Estimated by a model fitted to DFT

When a film of Pnma BaH2(001) on I222 Ag2BaSnS4(010) is calculated with surrogate r2SCAN+rVV10, the work of separation is 0.58 J/m².

We ran surrogate r2SCAN+rVV10 on F-43m CdSe(110) on I-42d CuGaS2(110) and found that its work of separation is 0.46 J/m².

We ran surrogate r2SCAN+rVV10 on a film of I4/m Nb4N5(100) on Fm-3m Cu(100) and found that its work of separation is 2.03 J/m².

We ran surrogate r2SCAN+rVV10 on a film of P-62m Pt2Ge(10-10) on P63/mmc BaAgSb(0001) (remark: this method failed a lab check: work of separation) and found that its work of separation is 1.06 J/m².